Values estimated by a neural network for known or invented materials.

[ML-r²SCAN] (110)-oriented YWFe6Co5 surface [Imm2]: electron work function = 3.9 eV